A fitted model's guesses for known or invented materials (not simulated directly).

formula, symmetry, method, unscreened Drude plasma energy [eV]
lanthanum osmium copper carbide La₂OsCuC, "C222, no. 21", ML-DFT-r2SCAN, 3.7
Na₆LiBa₂ intermetallic, "P3̄m1, no. 164", ML-DFT-r2SCAN, 2.8
Ba₈Sb₅S, "I4̄, no. 82", ML-r2SCAN+rVV10, 1.2
La₂Pd₃Ag intermetallic, "Pnma, no. 62", ML-DFT-r2SCAN, 2.7